Mg3In2Se6 [P-3m1], Se vacancy by ML-r2SCAN+rVV10 with HSE06 band edges (remark: further charges may be stable) → transition level above valence band (0/-1) 1.56 eV
LuBr3 (lutetium tribromide) [Pnma, orthorhombic], (010) surface by ML-DFT (r2SCAN) → surface energy 0.05 J/m2
magnesium scandium sulfide (100) deposited on zinc germanium arsenide (101) by ML-r2SCAN+rVV10 (remark: this method failed a lab check) → work of separation 0.75 J/m²
amorphous indium aluminum silicon hafnium oxide (Al/(In+Al+Si+Hf) = 0.22, Si/(In+Al+Si+Hf) = 0.1, Hf/(In+Al+Si+Hf) = 0.06) by ML-r2SCAN+rVV10 (remark: a learned potential made the glass) → density 5.92 g/cm³